Estimates, from a fitted model

For each compound: ML-estimated characteristic Debye temperature [kelvin]; ML-estimated energy of formation [eV atom⁻¹]; ML-estimated shear modulus [gigapascals]; ML-estimated melting point [kelvins]
CeMn0.93P0.02Sb1.98: 223 -0.82 33.3 1600
O22 Sm6 Ta9: 413 -3.16 88 2300
Be2 Ca1 Pd2: 336 -0.51 40.8 1400
Mn2Bi0.1Sb1.9Te5: 161 -0.31 16.5 970
Ca1 O12 Ru4 Sr3: 437 -2.08 65 1800
B1 S1 Ti2: 651 -1.25 110 2200
Ta3Ge7: 410 -0.26 114 1700
I1 O8 Si2 Y3: 435 -3.44 53 2000
Cr1 Ir5 Sb2 Sc2: 266 -0.62 80 1900
As7 Co3 La4: 301 -1.04 47.0 1600
P1 Ta1 Zn1: 346 -0.63 79 1700
ZnGdAgTe3: 175 -0.87 19.2 1300
Al3Co0.36Ni1.64: 565 -0.56 90 1600
Fm-3m Ag0.6Pd1.4TiIn: 233 -0.47 34.6 1500
Ba1 Cr2 P2: 350 -0.79 41.4 1700
Bi1 Ir3 Ti2: 246 -0.52 69 1800
Fd-3m CuRh2Se3.9Te0.1: 198 -0.44 23.4 1200
Ta4SiPd: 316 -0.40 112 2400
Dy0.98Bi0.81Te1.1495Se0.0605: 189 -1.18 31.1 1600
Ba1 Ca2 S2 Sn1 Tl2: 187 -1.21 20.2 1300
Al2 As1 Ni3: 361 -0.54 55 1400
Ba1 Bi1: 140 -1.05 16.2 1400
As1 Co1 Li1: 316 -0.49 35.9 1200
Cu0.5Pd0.5Te2: 201 -0.21 22.9 880
As1 P3 S3 Se1 Zr3: 354 -1.23 48.6 1500
BrPdSe: 162 -0.40 12.4 770
Ba1 Cu2 O1 S2: 262 -1.18 26.9 1200
Ag2 Ni3: 309 0.11 48.8 1300
Lu1 Os3 Si2: 323 -0.54 102 2400
LiGeRh2: 400 -0.67 85 1700
Sb1 W1: 294 0.08 73 1800
Rb1 Te3 Tl1 Zr1: 134 -0.95 12.5 1100